Machine-learning estimates, not calculations

| crystal | functional | remark | result |
|---|---|---|---|
| Mo₃Te₄ (10-11) [R-3]/Mo₂C (010) [Pbcn] junction | ML-r2SCAN+rVV10 | - | ideal work of separation (W_sep) 2.28 J/m^2 |
| VN (100) [Fm-3m]/NbAs (101) [I4₁md] junction | ML-r2SCAN+rVV10 | - | ideal work of separation (W_sep) 1.51 J/m^2 |
| Fm-3m Au(111) on P21212 Pd7Se4(010) | ML-r2SCAN+rVV10 | - | ideal work of separation (W_sep) 1.96 J/m^2 |
| Ti₅Te₄ (110) [I4/m]/RbAgO (110) [I4/mmm] junction | ML-r2SCAN+rVV10 | this method failed a lab check: work of separation | ideal work of separation (W_sep) 0.32 J/m^2 |
| K (111) [Im-3m]/Sb₂Te (0001) [P-3m1] junction | ML-r2SCAN+rVV10 | - | ideal work of separation (W_sep) 0.91 J/m^2 |
| Nb₅B₆ (010) [Cmmm]/Hf (0001) [P6₃/mmc] junction | ML-r2SCAN+rVV10 | - | ideal work of separation (W_sep) 4.46 J/m^2 |
| Hf (10-11) [P6₃/mmc]/LaH₂ (110) [Fm-3m] junction | ML-r2SCAN+rVV10 | - | ideal work of separation (W_sep) 1.9 J/m^2 |
| V₃B₄ (001) [Immm]/MgCN₂ (11-20) [R-3m] junction | ML-r2SCAN+rVV10 | this method failed a lab check: work of separation | ideal work of separation (W_sep) 1.92 J/m^2 |
| F-43m ScNiBi(110) on Pnma GaO2H(100) | ML-r2SCAN+rVV10 | - | ideal work of separation (W_sep) 0.66 J/m^2 |
| GaP (111)A [F-43m]/PbSe (111) [Fm-3m] junction | ML-r2SCAN+rVV10 | - | ideal work of separation (W_sep) 0.67 J/m^2 |
| Nb (110) bonded to YSi (010) | ML-r2SCAN+rVV10 | this method has passed no lab check, and failed one on pairs that react | separation work 2.35 J/m^2 |
| R-3c Zr3O(10-11) on Fm-3m Rh2P(100) | ML-r2SCAN+rVV10 | - | ideal work of separation (W_sep) 4.75 J/m^2 |
| Ni₃Sn₄ (001) [C2/m]/FePt (001) [P4/mmm] junction | ML-r2SCAN+rVV10 | - | ideal work of separation (W_sep) 3.34 J/m^2 |
| Na (110) bonded to PdSi (011) | ML-r2SCAN+rVV10 | this method has passed no lab check, and failed one on pairs that react | separation work 1.57 J/m^2 |
| MoO₂ (100) [P4₂/mnm]/Fe₃Al₂Si₄ (010) [Cmcm] junction | ML-r2SCAN+rVV10 | - | ideal work of separation (W_sep) 2.15 J/m^2 |
| FeSe₂ (101) [Pnnm]/BaTiO₃ (11-20) [R3m] junction | ML-r2SCAN+rVV10 | - | ideal work of separation (W_sep) 0.84 J/m^2 |
| Ta₂C (01-11) [P-3m1]/Sr (0001) [P6₃/mmc] junction | ML-r2SCAN+rVV10 | - | ideal work of separation (W_sep) 1.82 J/m^2 |
| Ti₃Se₄ (10-10) [P6₃/m]/ZnO (10-10) [P6₃mc] junction | ML-r2SCAN+rVV10 | this method failed a lab check: work of separation | ideal work of separation (W_sep) 1.38 J/m^2 |
| R-3m RbDyO2(0001) on P63/mmc MoTe2(0001) | ML-r2SCAN+rVV10 | - | ideal work of separation (W_sep) 0.28 J/m^2 |
| P42/mnm RuO2(110) on Cmcm BaPd(111) | ML-r2SCAN+rVV10 | - | ideal work of separation (W_sep) 2.39 J/m^2 |
| WB₂ (0001) [P6₃/mmc]/NdHg (111) [Pm-3m] junction | ML-r2SCAN+rVV10 | - | ideal work of separation (W_sep) 3.32 J/m^2 |
| AgAlSe₂ (101) [I-42d]/CdS (110) [F-43m] junction | ML-r2SCAN+rVV10 | - | ideal work of separation (W_sep) 0.46 J/m^2 |
| CuS (0001) [P6₃/mmc]/Tl (10-10) [P6₃/mmc] junction | ML-r2SCAN+rVV10 | - | ideal work of separation (W_sep) 1.07 J/m^2 |
| LiTl (100) [Pm-3m]/Si (100) [Fd-3m] junction | ML-r2SCAN+rVV10 | this method failed a lab check: work of separation | ideal work of separation (W_sep) 1.51 J/m^2 |